{"formula": "Zr2GaAl2", "sg": "Fdd2", "xc": "ML-r2SCAN", "absorptive part of the interband relative permittivity at 0.75 eV": 32}